Rough figures, taken from calculations and perturbed at random.

The predicted association energy (EF at midgap, isolated defects minus complex) for the oxygen–gallium complex (O_i–Ga_In) in c-In2O3, using approximate DFT-HSE06, is about 0.71 eV.
In approximate DFT-r2SCAN, the association energy (Mg_Ti⁻² + H_i⁺¹ → (Mg_Ti-H_i)⁻¹, isolated defects minus complex) associated with Mg on Ti's site next to interstitial H in tetragonal SrTiO3 (I4/mcm) (remark: sensitive to the host's soft mode; the perfect host can distort, which the reference lacks) is 0.50 eV.
In the approximate PBE0 description of the hydrogen–hydrogen complex (H_i–H_i) in zinc-blende BN, the association energy (H_i⁺¹ + H_i⁺¹ → (H_i-H_i)⁺², isolated defects minus complex) is -0.24 eV.
Note that the approximate DFT-HSE06 association energy (V_O⁺¹ + V_O⁺¹ → (V_O-V_O)⁺², isolated defects minus complex) for an oxygen divacancy (VO–VO) in bromellite (BeO) is 0.0 eV.
If you need the association energy (Hf_Al⁺¹ + N_i⁰ → (Hf_Al-N_i)⁺¹, isolated defects minus complex) for the nitrogen–hafnium complex (N_i–Hf_Al) in AlN, approximate DFT-r2SCAN gives about 0.97 eV.
According to approximate DFT-r2SCAN, the association energy (B_Ga⁰ + Cu_Ga⁰ → (B_Ga-Cu_Ga)⁰, isolated defects minus complex) for the copper–boron complex (CuGa–BGa) in GaAs equals about 0.37 eV.
We consider the nitrogen–aluminum complex (NO–AlTi) in anatase (TiO2), for which the approximate DFT-HSE06 association energy (EF at the CBM, isolated defects minus complex) is about -0.46 eV.
The approximate DFT-r2SCAN association energy (W_In⁺¹ + O_i⁰ → (W_In-O_i)⁺¹, isolated defects minus complex) for the oxygen–tungsten complex (O_i–W_In) in InGaZnO4 (P2/m, no. 10, ordered arrangement of the alloy atoms) is about 2.28 eV.
